Estimates for ideal, clean interfaces

compound & functional & remark & work of interfacial separation [J/m2] \\
\hline
bct In(110) on top of tetragonal ZrS(001) & surrogate r2SCAN+rVV10 & - & 0.6 \\
orthorhombic Y3Ge4(001) on top of tetragonal TlInTe2(100) & surrogate r2SCAN+rVV10 & this method failed a lab check: work of separation & 0.9 \\